Surrogate-model predictions

1. C in Fd-3m, #227, migration of the Cl$_{\mathrm{C}}$–V$_{\mathrm{C}}$ pair, diamond-cubic, charge state +1: ML-r2SCAN meta-GGA migration barrier 6.48 eV
2. zinc-blende GaAs in F-43m, #216, arsenic-site fluorine paired with gallium-site carbon: surrogate HSE06 hybrid DFT (remark: shallow levels aren't counted) triple donor level (+3/+2) above E$_{v}$ 0.29 eV
3. CuAu-type InGaAs$_{2}$, indium-site scandium paired with indium-site scandium, chemically ordered alloy: ML-predicted HSE06 hybrid DFT binding energy (energy released on pairing) for neutral pair from neutral constituents -0.03 eV
4. tetragonal GeO$_{2}$, oxygen-site nitrogen paired with oxygen-site carbon: ML-HSE06 hybrid DFT (remark: shallow levels aren't counted) transition level (+5/+3) above E$_{v}$ 0.93 eV
5. diamond cubic Si in Fd-3m, #227, chlorine interstitial paired with a substitutional palladium dopant: ML-estimated HSE06 hybrid DFT (remark: shallow levels aren't counted) acceptor level (0/−1) below E$_{c}$ 0.16 eV
6. wurtzite AlN in P6$_{3}$mc, #186, aluminum-site molybdenum paired with aluminum-site magnesium: ML-estimated HSE06 hybrid DFT (remark: shallow levels aren't counted) double acceptor level (−1/−2) above E$_{v}$ 5.2 eV
7. InGaZnO$_{4}$ in P2/m, #10, gallium-site lanthanum paired with gallium-site aluminum, chemically ordered alloy: ML-estimated HSE06 hybrid DFT binding energy (energy released on pairing) for (Al$_{\mathrm{Ga}}$–La$_{\mathrm{Ga}}$)$^{0}$ from Al$_{\mathrm{Ga}}^{0}$ + La$_{\mathrm{Ga}}^{0}$ 0.08 eV
8. monoclinic ZrO$_{2}$ in P2$_{1}$/c, #14, zirconium-site silicon paired with zirconium-site silver: ML-estimated HSE06 hybrid DFT (remark: shallow levels aren't counted) acceptor level (0/−1) above E$_{v}$ 0.96 eV
9. fluorite CaF$_{2}$, fluorine-site oxygen paired with fluorine-site nitrogen: estimated HSE06 hybrid DFT (remark: shallow levels aren't counted) double acceptor level (−1/−2) above E$_{v}$ 5.55 eV
10. beta-Ga$_{2}$O$_{3}$ in C2/m, #12, lithium interstitial paired with the copper interstitial: ML-estimated HSE06 hybrid DFT (remark: shallow levels aren't counted) triple donor level (+3/+2) above E$_{v}$ 1.48 eV
11. HfZrO$_{4}$ in Pc, #7, cobalt interstitial paired with a hafnium vacancy, chemically ordered alloy: surrogate HSE06 hybrid DFT (remark: shallow levels aren't counted) triple acceptor level (−2/−3) above E$_{v}$ 3.92 eV
12. sinoite (Si$_{2}$N$_{2}$O), nitrogen-site tellurium paired with silicon-site beryllium: ML-HSE06 hybrid DFT (remark: shallow levels aren't counted) triple donor level (+3/+2) below E$_{c}$ 6.37 eV
13. SiC in F-43m, N migration by the vacancy mechanism, 3C, on C's site, paired with a vacancy of C, charge 0: surrogate r2SCAN meta-GGA migration barrier 3.8 eV
14. zinc-blende ZnTe, beryllium interstitial paired with tellurium-site chlorine: ML-HSE06 hybrid DFT binding energy (energy released on pairing) for (Cl$_{\mathrm{Te}}$–Be$_{\mathrm{i}}$)$^{+3}$ from Cl$_{\mathrm{Te}}^{+1}$ + Be$_{\mathrm{i}}^{+2}$ -0.44 eV
15. wurtzite GaN, gallium-site yttrium paired with nitrogen-site phosphorus: ML-predicted HSE06 hybrid DFT binding energy (energy released on pairing) for (P$_{\mathrm{N}}$–Y$_{\mathrm{Ga}}$)$^{+1}$ from P$_{\mathrm{N}}^{+1}$ + Y$_{\mathrm{Ga}}^{0}$ -0.18 eV
16. HfSiO4 in I41/amd, Co migration by the interstitial mechanism, zircon-type, charge +3: ML-predicted HSE06 hybrid DFT migration barrier 1.08 eV
17. cubic BAs in F-43m, #216, boron-site tantalum paired with boron-site lithium: estimated HSE06 hybrid DFT (remark: shallow levels aren't counted) acceptor level (0/−1) above E$_{v}$ 1.37 eV
18. zinc-blende SiGe, lithium interstitial paired with the chromium interstitial, chemically ordered alloy: surrogate HSE06 hybrid DFT binding energy (energy released on pairing) for (Cr$_{\mathrm{i}}$–Li$_{\mathrm{i}}$)$^{+2}$ from Cr$_{\mathrm{i}}^{+1}$ + Li$_{\mathrm{i}}^{+1}$ -0.05 eV
19. h-BN in P6$_{3}$/mmc, #194, hydrogen interstitial paired with the cobalt interstitial: estimated HSE06 hybrid DFT (remark: shallow levels aren't counted) double donor level (+2/+1) above E$_{v}$ 0.63 eV
20. monoclinic HfO2 in P21/c, Al on Hf's site next to interstitial N: ML-predicted HSE06 hybrid DFT binding energy (energy released on pairing) for (Al$_{\mathrm{Hf}}$–N$_{\mathrm{i}}$)$^{-2}$ from Al$_{\mathrm{Hf}}^{-1}$ + N$_{\mathrm{i}}^{-1}$ 0.33 eV
21. α-quartz SiO$_{2}$, sodium interstitial paired with an oxygen vacancy: ML-HSE06 hybrid DFT (remark: shallow levels aren't counted) acceptor level (0/−1) above E$_{v}$ 6.55 eV
22. 2H-MoS2 in P63/mmc, Hf on Mo's site next to N on S's site: estimated HSE06 hybrid DFT binding energy (energy released on pairing) for (Hf$_{\mathrm{Mo}}$–N$_{\mathrm{S}}$)$^{-1}$ from Hf$_{\mathrm{Mo}}^{-1}$ + N$_{\mathrm{S}}^{0}$ 0.54 eV
23. anatase (TiO$_{2}$), titanium-site niobium paired with titanium-site silver: estimated HSE06 hybrid DFT binding energy (energy released on pairing) for (Ag$_{\mathrm{Ti}}$–Nb$_{\mathrm{Ti}}$)$^{+2}$ from Ag$_{\mathrm{Ti}}^{+1}$ + Nb$_{\mathrm{Ti}}^{+1}$ 0.03 eV
24. ZrSiO$_{4}$ in I4$_{1}$/amd, #141, Zn$_{\mathrm{i}}$ diffusion, zircon-type, charge state +2: ML-predicted r2SCAN meta-GGA migration barrier 0.06 eV
25. rhombohedral LaAlO3 in R-3c, In on La's site next to Sr on La's site: estimated HSE06 hybrid DFT (remark: shallow levels aren't counted) acceptor level (0/−1) above E$_{v}$ 0.39 eV
26. Cu2O in Pn-3m, Ag on Cu's site next to interstitial Na: ML-HSE06 hybrid DFT binding energy (energy released on pairing) for (Ag$_{\mathrm{Cu}}$–Na$_{\mathrm{i}}$)$^{+1}$ from Ag$_{\mathrm{Cu}}^{0}$ + Na$_{\mathrm{i}}^{+1}$ 0.16 eV
27. c-In$_{2}$O$_{3}$, indium-site germanium paired with indium-site calcium: ML-estimated HSE06 hybrid DFT (remark: shallow levels aren't counted) donor level (+1/0) above E$_{v}$ 0.47 eV
28. cubic Y2O3 in Ia-3, Se on O's site next to Zr on Y's site: ML-estimated HSE06 hybrid DFT (remark: shallow levels aren't counted) transition level (+5/+3) above E$_{v}$ 0.19 eV
29. tungstenite (WS$_{2}$) in P6$_{3}$/mmc, #194, fluorine interstitial paired with sulfur-site carbon: surrogate HSE06 hybrid DFT binding energy (energy released on pairing) for neutral pair from neutral constituents 0.55 eV
30. CdTe in F-43m, #216, Ta$_{\mathrm{i}}$ diffusion, zinc-blende, charge state +2: surrogate r2SCAN meta-GGA migration barrier 1.23 eV
31. Ge-I, hydrogen interstitial paired with a substitutional platinum dopant: ML-HSE06 hybrid DFT (remark: shallow levels aren't counted) donor level (+1/0) above E$_{v}$ 0.06 eV
32. MgO in Fm-3m, Sr on Mg's site next to interstitial Ni: ML-HSE06 hybrid DFT binding energy (energy released on pairing) for neutral pair from neutral constituents 0.21 eV